Estimates for ideal, clean interfaces

Formula & Method & Ideal work of separation (W_sep) [J/m²] \\
\hline
film of tetragonal La2O2Te(103) on tetragonal Tb2O2Te(103) & estimated r2SCAN+rVV10 & 1.51 \\